tetragonal CaIn2Ir3 [P4/mmm] | ML-r2SCAN meta-GGA | speed of longitudinal sound waves 4.21 km/s